According to ML-HSE06 hybrid DFT, MgO5Ti2 in Pnnm, #58 has a predicted E_gap of 4.63 eV.